The following values are all machine-learning estimates of the named functional's results, rather than calculations or measurements. Some random noise has been added.

Going by ML-estimated HSE06, the binding energy of the added interstitial for an extra Ni atom between lattice sites trapped by a vacancy with three C on neighbouring lattice sites in diamond-cubic Ge (Fd-3m, no. 227) (remark: all defects neutral) should be 2.7 eV.
Next is substitutional Ta next to substitutional Zr in diamond-cubic Ge (Fd-3m), where ML-estimated HSE06 puts the Eb for neutral defects (positive = bound) at about 2.1 eV.
Density functional theory with ML-estimated HSE06 puts the binding energy (neutral defects, > 0 is attractive) for Mg on Si's site next to Ni on Si's site in diamond cubic Si (Fd-3m) at 0.8 eV.
Checked the ML-estimated HSE06 complex binding energy for neutral pair from neutral constituents (isolated defects minus complex) for the (Pdᵢ–Taᵢ) defect complex in zinc-blende Si₀.₅Ge₀.₅ (alloy with ordered site occupancy) and got 1.2 eV.
Result for the H-F pair (H_Si–F_Ge) in zincblende SiGe (alloy with ordered site occupancy), ML-estimated HSE06 level, complex binding energy (positive means attraction) for neutral defects: about 2.8 eV.
With ML-estimated HSE06, the Eb (neutral defects, energy cost of separating the pair) for Zn_i-O_i in diamond-cubic germanium is 0.76 eV.
[ML-estimated HSE06] The complex binding energy for neutral pair from neutral constituents (isolated defects minus complex) for the S$_\text{Ge}$-Cu$_\text{Si}$ associate in zinc-blende GeSi (F$\bar{4}$3m, an ordered alloy) is 2.6 eV.
Our ML-estimated HSE06 estimate of the attachment energy (one extra neutral interstitial joining a neutral cluster, positive if bound) for diamond cubic silicon containing the Pt_i defect attached to the dopant-decorated vacancy SnV is 4.18 eV.
For the complex formed by chromium in an interstitial position and a nickel substitutional on germanium (Cr_i–Ni_Ge) in zincblende Si0.5Ge0.5 (F-43m, ordered alloy phase), we find the ML-estimated HSE06 association energy for neutral defects (energy released on pairing) to be 1.63 eV.
According to ML-estimated HSE06, the stepwise interstitial binding energy for a cluster of one Ga substituted next to a vacancy in diamond cubic silicon (Fd-3m) after capturing a single Na interstitial (remark: all defects neutral) equals 2.3 eV.
For a ruthenium–lithium defect pair (Ru_i–Li_Si) in diamond cubic silicon, ML-estimated HSE06 gives the binding energy of the complex (> 0 is attractive) for neutral defects as 2.75 eV.
Applied to a complex of substitutional La and substitutional Pd in Si, ML-estimated HSE06 gives the binding energy (positive if they attract) (between neutral defects) as about 2.1 eV.
Method: ML-estimated HSE06; property: pairing energy (neutral pair from neutral constituents, isolated defects minus complex); structure: W on the Si site adjacent to Ta at an interstitial site in zinc-blende Si₀.₅Ge₀.₅ (F-43m, alloy in an ordered configuration); value: 2.59 eV.
